# A fitted model's guesses for possibly hypothetical materials (not simulated directly)

Calculations on the (211) surface plane of Ca3Al2Si3S12 (space group Ia-3d, #230) with ML-r2SCAN yield an ionization potential (IP) of 5.66 eV.